1. germanium/Si0.28125Ge0.71875 interface on a (110) Si0.5Ge0.5 substrate: ML-HSE06 + SOC (remark: this method failed a lab check) conduction-band edge of the second layer above that of the first layer 0.0 eV
2. In0.125Ga0.875N/Mg0.375Zn0.625O interface on a (10−10) AlN substrate: ML-HSE06 + SOC (remark: this method failed a lab check) conduction-band edge of the second layer above that of the first layer 0.5 eV